Surrogate-model predictions

ML-estimated r2SCAN+rVV10 predicts that V3Sb(100) on top of AcOCl(001) (remark: this method failed a lab check: work of separation) has a work of separation of 0.48 J/m². ML-estimated r2SCAN+rVV10 gives Cmcm BaPd(010) on I4/m Nb21S8(110) a work of separation of 1.77 J/m².